Compound  Symmetry  Theory  Enthalpy of formation [eV per atom]
C20H30N4O10  P-1, No. 2  ML-r2SCAN+rVV10  -0.43